* BaNi2SbAs in I4mm: ML-r2SCAN transverse speed of sound 2.02 km s⁻¹
* Sc₄Al₉Ir₂Pt₃Au in Immm: ML-r2SCAN predicted band-gap energy (incl. SOC) 0.00 eV